1. tetragonal Al2TeSe4 in I4/m: ML-r2SCAN+rVV10 isotopically pure average lattice thermal conductivity at 300 K (r2SCAN, BTE) 5.1 W/(m K)
2. triclinic BaMgS2 in P1, at 300 kelvin: ML-r2SCAN+rVV10 lattice contribution to thermal conductivity in the isotopically pure limit 1.39 W/(m K)
3. orthorhombic K2Pd3Te4 in Fddd, temperature: 300: ML-r2SCAN meta-GGA isotopically pure average lattice thermal conductivity at 300 K (r2SCAN, BTE) 0.47 W/(m K)
4. SrBe2AsP in I4mm, at 300 K: ML-r2SCAN+rVV10 lattice contribution to thermal conductivity in the isotopically pure limit 7.6 W/(m K)
5. Ba4Re3N2Cl4O9F in R3m, at 300 K: ML-r2SCAN+rVV10 lattice contribution to thermal conductivity in the isotopically pure limit 0.87 W/(m K)
6. CaNi(SO4)2 in R-3, at 300 K: ML-r2SCAN+U lattice contribution to thermal conductivity in the isotopically pure limit 2.27 W/(m K)
7. triclinic Cu2CoSeO6 in P-1, at 300 kelvin: ML-r2SCAN+U lattice contribution to thermal conductivity in the isotopically pure limit 7.3 W/(m K)
8. orthorhombic TiPt3O8 in Cmmm, temperature: 300: ML-r2SCAN meta-GGA isotopically pure average lattice thermal conductivity at 300 K (r2SCAN, BTE) 40 W/(m K)